Estimated by a model fitted to DFT

{"compound": "monoclinic HfO2", "system": "B on Hf's site next to interstitial Ni", "method": "ML-estimated HSE06", "energy released by the reaction B_Hf(-1) + Ni_i(+2) → B_Hf–Ni_i(+1) [eV]": 2.14}